Approximate values from a learned model.

Within ML-r²SCAN+rVV10 shifted to the HSE06 gap, CaSn$_{2}$Br$_{6}$ [C2/m] is found to have a maximum theoretical PV efficiency for a 0.5-micrometer-thick absorber (direct absorption only) of 1.3 %.
FrKSnS$_{3}$ [C2/m] was studied in ML-r²SCAN+rVV10 shifted to the HSE06 gap, where its maximum theoretical PV efficiency for a 0.5-micrometer-thick absorber (direct absorption only) equals 1.1 %.
Within ML-r²SCAN shifted to the HSE06 gap, Rb3SbO4 [Pnma] is found to have a maximum theoretical PV efficiency for a 0.5-micrometer-thick absorber (direct absorption only) of 0.0 %.
Within ML-r²SCAN shifted to the HSE06 gap, Ba$_{3}$Mg$_{2}$As$_{6}$F$_{28}$ [C2/m] is found to have a maximum theoretical PV efficiency for a 0.5-micrometer-thick absorber (direct absorption only) of 0.0 %.
Within ML-r²SCAN+rVV10 shifted to the HSE06 gap, Ca2HgZnSe4 [I-42m] is found to have a maximum theoretical PV efficiency for a 0.5-micrometer-thick absorber (direct absorption only) of 16.7 %.
Ho$_{2}$SiO$_{4}$Te [Pbcm] was studied in ML-r²SCAN shifted to the HSE06 gap, where its maximum theoretical PV efficiency for a 0.5-micrometer-thick absorber (direct absorption only) equals 3.9 %.
Within ML-r²SCAN shifted to the HSE06 gap, Ca$_{2}$PbO$_{4}$ [Pbam] is found to have a maximum theoretical PV efficiency for a 0.5-micrometer-thick absorber (direct absorption only) of 1.9 %.
Rb$_{4}$TlBr$_{5}$ [I4] was studied in ML-r²SCAN shifted to the HSE06 gap + spin-orbit coupling, where its maximum theoretical PV efficiency for a 0.5-micrometer-thick absorber (direct absorption only) equals 0.0 %.
Within ML-r²SCAN+rVV10 shifted to the HSE06 gap, RbSrBr$_{2}$F [P3] is found to have a maximum theoretical PV efficiency for a 0.5-micrometer-thick absorber (direct absorption only) of 0.0 %.
Within ML-r²SCAN+U shifted to the HSE06 gap, Sm$_{2}$Ge$_{2}$O$_{7}$ [P4$_{1}$22] is found to have a maximum theoretical PV efficiency for a 0.5-micrometer-thick absorber (direct absorption only) of 0.0 %.
matlockite-type BaHBr was studied in ML-r²SCAN+rVV10 shifted to the HSE06 gap, where its maximum theoretical PV efficiency for a 0.5-micrometer-thick absorber (direct absorption only) equals 0.0 %.
Cu$_{2}$Ti$_{3}$O$_{8}$ [C2/m] was studied in ML-r²SCAN shifted to the HSE06 gap, where its maximum theoretical PV efficiency for a 0.5-micrometer-thick absorber (direct absorption only) equals 0.7 %.
Within ML-r²SCAN+U+rVV10 shifted to the HSE06 gap, CdGa$_{2}$Br$_{4}$Cl$_{4}$ [C2/m] is found to have a maximum theoretical PV efficiency for a 0.5-micrometer-thick absorber (direct absorption only) of 0.0 %.
Within ML-r²SCAN shifted to the HSE06 gap, Na$_{14}$Li$_{4}$CrH$_{21}$ [Iba2] is found to have a maximum theoretical PV efficiency for a 0.5-micrometer-thick absorber (direct absorption only) of 0.1 %.
Within ML-r²SCAN+rVV10 shifted to the HSE06 gap, Cs$_{2}$La$_{2}$ZrS$_{6}$ [P2$_{1}$/m] is found to have a maximum theoretical PV efficiency for a 0.5-micrometer-thick absorber (direct absorption only) of 3.1 %.
K$_{4}$Ga$_{3}$Ge$_{3}$O$_{12}$Br [P-43n] was studied in ML-r²SCAN shifted to the HSE06 gap, where its maximum theoretical PV efficiency for a 0.5-micrometer-thick absorber (direct absorption only) equals 0.0 %.
CsTaH2Cl8 [P-1] was studied in ML-r²SCAN+rVV10 shifted to the HSE06 gap, where its maximum theoretical PV efficiency for a 0.5-micrometer-thick absorber (direct absorption only) equals 0.0 %.
Within ML-r²SCAN+U shifted to the HSE06 gap, AlSc$_{2}$NpO$_{8}$ [Cmmm] is found to have a maximum theoretical PV efficiency for a 0.5-micrometer-thick absorber (direct absorption only) of 8.5 %.
Bi$_{2}$O$_{2}$IBr [P4mm] was studied in ML-r²SCAN+rVV10 shifted to the HSE06 gap, where its maximum theoretical PV efficiency for a 0.5-micrometer-thick absorber (direct absorption only) equals 3.0 %.
LaHfN2Cl [P21/m] was studied in ML-r²SCAN+rVV10 shifted to the HSE06 gap, where its maximum theoretical PV efficiency for a 0.5-micrometer-thick absorber (direct absorption only) equals 1.7 %.
Within ML-r²SCAN+rVV10 shifted to the HSE06 gap, Si$_{22}$H$_{28}$N$_{2}$O$_{6}$ [P-1] is found to have a maximum theoretical PV efficiency for a 0.5-micrometer-thick absorber (direct absorption only) of 2.1 %.
Within ML-r²SCAN+rVV10 shifted to the HSE06 gap, C$_{15}$H$_{17}$ClTi$_{2}$O [P-1] is found to have a maximum theoretical PV efficiency for a 0.5-micrometer-thick absorber (direct absorption only) of 0.6 %.
Within ML-r²SCAN+rVV10 shifted to the HSE06 gap, SrAgScS$_{3}$ [P2$_{1}$/m] is found to have a maximum theoretical PV efficiency for a 0.5-micrometer-thick absorber (direct absorption only) of 11.9 %.
Within ML-r²SCAN+U shifted to the HSE06 gap, Ti$_{2}$V$_{2}$O$_{7}$ [P1] is found to have a maximum theoretical PV efficiency for a 0.5-micrometer-thick absorber (direct absorption only) of 15.9 %.
Within ML-r²SCAN shifted to the HSE06 gap, Cs4KH3F2 [Immm] is found to have a maximum theoretical PV efficiency for a 0.5-micrometer-thick absorber (direct absorption only) of 0.1 %.
ZnHfGe$_{2}$O$_{7}$ [P2$_{1}$/c] was studied in ML-r²SCAN shifted to the HSE06 gap, where its maximum theoretical PV efficiency for a 0.5-micrometer-thick absorber (direct absorption only) equals 0.1 %.
Within ML-r²SCAN+rVV10 shifted to the HSE06 gap, C$_{14}$H$_{18}$I$_{2}$N$_{2}$ [P1] is found to have a maximum theoretical PV efficiency for a 0.5-micrometer-thick absorber (direct absorption only) of 5.5 %.
Sc$_{6}$Ga$_{2}$SiTe$_{5}$Se$_{9}$ [Pma2] was studied in ML-r²SCAN+rVV10 shifted to the HSE06 gap, where its maximum theoretical PV efficiency for a 0.5-micrometer-thick absorber (direct absorption only) equals 19.9 %.
Within ML-r²SCAN shifted to the HSE06 gap, Li$_{3}$PaO$_{4}$ [P2/c] is found to have a maximum theoretical PV efficiency for a 0.5-micrometer-thick absorber (direct absorption only) of 0.0 %.
NaTlSnF$_{6}$ [P-31c] was studied in ML-r²SCAN shifted to the HSE06 gap, where its maximum theoretical PV efficiency for a 0.5-micrometer-thick absorber (direct absorption only) equals 0.1 %.
Ga$_{3}$Si$_{3}$Cl$_{2}$O$_{9}$F [P-1] was studied in ML-r²SCAN shifted to the HSE06 gap + spin-orbit coupling, where its maximum theoretical PV efficiency for a 0.5-micrometer-thick absorber (direct absorption only) equals 0.0 %.
Rb$_{2}$Cu$_{2}$ThS$_{4}$ [C2/m] was studied in ML-r²SCAN shifted to the HSE06 gap, where its maximum theoretical PV efficiency for a 0.5-micrometer-thick absorber (direct absorption only) equals 12.0 %.